Approximate values: calculated results with some random noise added.

For antisite Si on the Hf sublattice next to antisite Si on the Hf sublattice in zircon-type HfSiO₄, approximate r²SCAN gives the charge-state transition level (2+/+) referenced to the VBM as 0.15 eV.
Approximate HSE06 charge-state transition level (0/-) referenced to the VBM for C on O's site next to Zr on Al's site in alpha-Al2O3 (R-3c): about 4.95 eV.
Evaluating the association energy for (C_O-La_Zr)⁵⁺ formed from C_O⁶⁺ + La_Zr⁻ (positive if bound) for C on O's site next to La on Zr's site in HfZrO4 (Pc, an ordered alloy) (remark: the host may rearrange around C_O–La_Zr(+5); C_O–La_Zr(+5) may not be converged; the host may rearrange around C_O(+6); C_O(+6) may not be converged) with approximate PBE0 gives 1.60 eV.
Within the approximate r²SCAN approximation, the bulk-to-interface segregation energy ΔE_seg (InP bulk reference) for Al substituting for Ga or In at the In₀.₅Ga₀.₅As/InP(001) interface (areal density 0.72 × 10¹⁴ cm⁻²) takes the value -0.07 eV.
Going by approximate HSE06, the association energy for Fermi energy at mid-gap (positive if bound) for substitutional Zr on the Y site next to substitutional Hf on the Y site in cubic Y₂O₃ should be about -0.35 eV.
Approximate PBE0 | substitutional N on the O site next to substitutional Hf on the Al site in rhombohedral perovskite AlLaO₃ | association energy for (Hf_Al-N_O)²⁺ formed from Hf_Al⁺ + N_O⁺ (positive if bound) | about 0.18 eV
If approximate r²SCAN is used for the Cu–vacancy pair moving on the Zn sublattice in ZnO (q = -2, unpaired electrons: 1), the resulting upper bound on the 3D migration barrier is about 1.2 eV.
For the charge-state transition level (-/2-) referenced to the VBM for an interstitial H atom next to substitutional Zr on the Al site in α-Al₂O₃, the approximate PBE0 value is about 8.67 eV.
With approximate r²SCAN, the bulk-to-interface segregation energy ΔE_seg (GaN bulk reference) for Cl_i at the AlN/GaN(0001) heterointerface (areal density 2.85 × 10¹⁴ cm⁻²) is -0.24 eV.
The approximate r²SCAN functional places the E_rel (lowest found at r = 4.81 Å, q = 0, zero at the nearest pair) for substitutional F on the O site next to substitutional Al on the Hf site in monoclinic ordered Hf₀.₅Zr₀.₅O₂ (Pc, ordered arrangement of the alloy atoms) at about 0.7 eV.
Modelling a MgAl₂S₄/WS₂ heterobilayer with approximate r2SCAN+rVV10 with HSE06 band edges, one finds that the CBO (MgAl₂S₄ relative to WS₂) is 0.91 eV.
For a Sb₃W/ZrO₂ gate stack (remark: a learned potential made the glass), the approximate r²SCAN unrelaxed W_sep is about 0.5 J/m2.
The approximate HSE06 value of the energy on the Ge site in the first atomic layer of Si₀.₅Ge₀.₅ relative to the main interface site for As_Ge or As_Si at the Si₀.₅Ge₀.₅/Ge(001) heterointerface (areal density 1.55 × 10¹⁴ cm⁻²) (remark: the alloy is an ordered stand-in) is 0.02 eV.
